Approximate values from a learned model for possibly hypothetical materials (not first-principles results).

Ta₆Re₆Mo₂C₁₁ (C2/m) | ML-DFT (r2SCAN) | Fermi-level spin polarization magnitude: 1.5 %